Neural-network predictions for known or invented materials (not first-principles results):

Compound  Functional  Remark  Result
amorphous Nb25Ag12S63  ML-r²SCAN with HSE06's shift  a learned potential made the glass; this method failed a lab check  predicted Tauc gap 1.68 eV
IrTe2 deposited on SiGe(110)  ML-r²SCAN with HSE06 band edges  this method failed a lab check  electron barrier 0.76 eV